A fitted model's guesses for real and hypothetical materials (not first-principles results)

- CsCuPTe2S (P2_1/c): ML-HSE06 predicted energy gap 1.84 eV
- ScInCrF6 (C2): ML-HSE06 predicted energy gap 3.94 eV